# Neural-network predictions for possibly hypothetical materials

| compound | theory | remark | hole barrier from the first layer into the second [eV] |
|---|---|---|---|
| In0.9375Ga0.0625P/MgSe on Al0.25Ga0.75As(001) | ML-HSE06 + SOC | this method failed a lab check | 1.39 |
| In0.375Ga0.625As/In0.5625Al0.1875Ga0.25P on InP(001) | ML-HSE06 + SOC | this method failed a lab check | 0.42 |
| AlGaP (Al content 50%)/GaAsP (P content 87.5%) heterostructure, coherently strained to (001)-oriented In0.0625Ga0.9375P | ML-HSE06 + SOC | this method failed a lab check | -0.39 |
| Zn0.6875Cd0.3125S0.8125Te0.1875/In0.25Al0.75As0.875P0.125 heterostructure, coherently strained to (001)-oriented InP | ML-HSE06 + SOC | this method failed a lab check | -0.43 |
| In0.625Al0.375As0.75Sb0.25/In0.3125Al0.375Ga0.3125Sb heterostructure, coherently strained to (110)-oriented GaSb | ML-HSE06 + SOC | this method failed a lab check | -0.53 |
| AlAsP (P content 31.25%)/GaAsP (P content 68.75%) heterostructure, coherently strained to (001)-oriented In0.3125Ga0.6875As | ML-HSE06 + SOC | this method failed a lab check | -0.50 |
| In0.5625Ga0.4375As/Al0.6875Ga0.3125As0.5625Sb0.4375 on In0.625Al0.375As(001) | ML-HSE06 + SOC | this method failed a lab check | -0.04 |
| In0.4375Ga0.5625As0.5625P0.4375/AlAs heterostructure, coherently strained to (001)-oriented GaAs | ML-HSE06 + SOC | this method failed a lab check | 0.47 |
| GaAsSb (Sb content 50%)/GaAsSb (Sb content 31.25%) heterostructure, coherently strained to (110)-oriented In0.1875Al0.8125P | ML-HSE06 + SOC | this method failed a lab check | 0.17 |
| CdSe/Hg0.375Mg0.625Se0.8125Te0.1875 heterostructure, coherently strained to (001)-oriented Zn0.125Cd0.875Se | ML-HSE06 + SOC | this method failed a lab check | -0.08 |
| Al0.0625Ga0.9375As0.3125P0.6875/AlSb heterostructure, coherently strained to (001)-oriented GaP | ML-HSE06 + SOC | this method failed a lab check | -1.14 |
| In0.1875Ga0.8125P/ZnS0.75Se0.0625Te0.1875 on Al0.125Ga0.875P(001) | ML-HSE06 + SOC | this method failed a lab check | 0.30 |
| AlGaN (Al content 18.75%)/In0.125Al0.5Ga0.375N heterostructure, coherently strained to (0001)-oriented GaN | ML-HSE06 + SOC | this method failed a lab check | 0.04 |
| AlGaAs (Al content 50%)/SiGe (Ge content 81.25%) heterostructure, coherently strained to (001)-oriented Ge | ML-HSE06 + SOC | this method failed a lab check | -0.74 |
| AlAs/In0.125Al0.75Ga0.125P0.8125Sb0.1875 heterostructure, coherently strained to (001)-oriented InP | ML-HSE06 + SOC | this method failed a lab check | -0.17 |
| AlInN (Al content 31.25%)/InGaN (In content 25%) heterostructure, coherently strained to (0001)-oriented GaN | ML-HSE06 + SOC | this method failed a lab check | 0.16 |
| In0.5Al0.5As/GaAs on GaAs(001) | ML-HSE06 + SOC | this method failed a lab check | -0.12 |
| GaN/Mg0.25Cd0.0625Zn0.6875O heterostructure, coherently strained to (0001)-oriented GaN | ML-HSE06 + SOC | this method failed a lab check | 0.10 |
| MgS0.5Se0.4375Te0.0625/InAlAs (In content 12.5%) heterostructure, coherently strained to (001)-oriented GaAs | ML-HSE06 + SOC | this method failed a lab check | -1.26 |
| In0.1875Al0.3125Ga0.5N/AlGaN (Al content 25%) heterostructure, coherently strained to (0001)-oriented In0.3125Al0.6875N | ML-HSE06 + SOC | this method failed a lab check | 0.04 |
| Si0.375Ge0.625/MgS0.875Te0.125 on Ge(001) | ML-HSE06 + SOC | this method failed a lab check | 1.93 |
| In0.625Al0.375As0.6875Sb0.3125/In0.75Al0.25As0.1875P0.8125 heterostructure, coherently strained to (001)-oriented InP | ML-HSE06 + SOC | this method failed a lab check | 0.73 |
| In0.125Al0.6875Ga0.1875N/In0.25Al0.6875Ga0.0625N heterostructure, coherently strained to (0001)-oriented Mg0.0625Zn0.9375O | ML-HSE06 + SOC | this method failed a lab check | -0.12 |
| InGaAs (In content 37.5%)/In0.6875Ga0.3125As0.5P0.5 heterostructure, coherently strained to (001)-oriented GaAs | ML-HSE06 + SOC | this method failed a lab check | 0.20 |
| Al0.375Ga0.625As0.5P0.5/Al0.8125Ga0.1875As0.375P0.625 heterostructure, coherently strained to (001)-oriented Al0.375Ga0.625P | ML-HSE06 + SOC | this method failed a lab check | 0.34 |
| CdSeTe (Te content 12.5%)/In0.1875Al0.75Ga0.0625P heterostructure, coherently strained to (001)-oriented GaAs | ML-HSE06 + SOC | this method failed a lab check | 0.37 |
| AlGaP (Al content 50%)/In0.75Al0.25As0.0625P0.9375 heterostructure, coherently strained to (001)-oriented GaAs | ML-HSE06 + SOC | this method failed a lab check | -0.12 |
| Si0.125Ge0.8125Sn0.0625/MgSSe (Se content 81.25%) heterostructure, coherently strained to (110)-oriented Ge | ML-HSE06 + SOC | this method failed a lab check | 2.36 |
| In0.25Al0.75As/CdSe on Zn0.875Cd0.125Se(001) | ML-HSE06 + SOC | this method failed a lab check | 0.36 |
| In0.5Ga0.5As/InAs0.625P0.375 on GaAs(001) | ML-HSE06 + SOC | this method failed a lab check | 0.04 |
| AlGaSb (Al content 75%)/InAs heterostructure, coherently strained to (001)-oriented InAs0.375P0.625 | ML-HSE06 + SOC | this method failed a lab check | 0.41 |
| InGaAs (In content 25%)/Al0.9375Ga0.0625As0.625P0.375 heterostructure, coherently strained to (001)-oriented In0.375Ga0.625As | ML-HSE06 + SOC | this method failed a lab check | 0.52 |